Estimated by a model fitted to DFT

We ran estimated r²SCAN+rVV10 on VFeSb(100)/SnO(001) and found that its work of separation is 1.15 J/m².
We ran estimated r²SCAN+rVV10 on Pmmn TaNi3(001) on Pnma SrCaSi(001) (remark: this method failed a lab check: work of separation) and found that its work of separation is 2.49 J/m².